Machine-learning estimates, not calculations

surrogate r2SCAN+rVV10 gives Al₄C₃(0001) [R-3m] deposited on MgPSe₃(0001) [R-3] a W_sep of 0.37 J/m².
surrogate r2SCAN+rVV10 predicts that ZrRu(100) [Pm-3m] deposited on PbTiO₃(110) [Pm-3m] (remark: this method failed a lab check: work of separation) has a W_sep of 3.37 J/m².
surrogate r2SCAN+rVV10 predicts that Al(001) on a NbSi₂(0001) substrate (remark: this method has passed no lab check, and failed one on pairs that react) has a W_sep of 2.83 J/m².
surrogate r2SCAN+rVV10 predicts that P63/mmc ZrNi3(10-10) on P6/mmm ThIr5(11-21) has a W_sep of 4.58 J/m².
surrogate r2SCAN+rVV10 gives CuAu(101) on MoSi2(110) (molybdenum disilicide structure) (remark: this method has passed no lab check, and failed one on pairs that react) a W_sep of 2.89 J/m².
surrogate r2SCAN+rVV10 predicts that 6H SiC(10-10) deposited on Ba₂PbO₄(001) [I4/mmm] has a W_sep of 1.47 J/m².
surrogate r2SCAN+rVV10 gives Na(110) on a diamond-structured C(001) substrate (remark: this method failed its lab check) a W_sep of 1.21 J/m².
surrogate r2SCAN+rVV10 gives Ag(001) on SiO2(110) (rutile structure) (remark: this method failed a lab check: a work of adhesion's change between two substrates) a W_sep of 0.76 J/m².
surrogate r2SCAN+rVV10 predicts that Fm-3m NaI(100) on Fm-3m CaS(100) has a W_sep of 0.26 J/m².
surrogate r2SCAN+rVV10 gives Te₂O₅(100) [P2₁] deposited on Sb₂TeSe₂(0001) [R3m] a W_sep of 0.33 J/m².
surrogate r2SCAN+rVV10 predicts that YB₁₂(110) [Fm-3m] deposited on HfB₁₂(110) [Fm-3m] has a W_sep of 6.52 J/m².
surrogate r2SCAN+rVV10 predicts that V₂AlC(0001) [P6₃/mmc] deposited on TiPtGe(100) [F-43m] (remark: this method failed a lab check: work of separation) has a W_sep of 4.1 J/m².
surrogate r2SCAN+rVV10 predicts that GaSb(110) [F-43m] deposited on CuRhO₂(10-14) [R-3m] has a W_sep of 1.43 J/m².
surrogate r2SCAN+rVV10 predicts that Fm-3m Rh(110) on Pm-3m KMgF3(100) (remark: this method failed a lab check: work of separation) has a W_sep of 0.84 J/m².
surrogate r2SCAN+rVV10 gives P63/mmc Re(10-11) on Fd-3m LuRh2(100) a W_sep of 4.47 J/m².
surrogate r2SCAN+rVV10 predicts that AlGaAs₂(100) [P-4m2] [zincblende (110)] deposited on La₂O₃(0001) [P-3m1] has a W_sep of 0.98 J/m².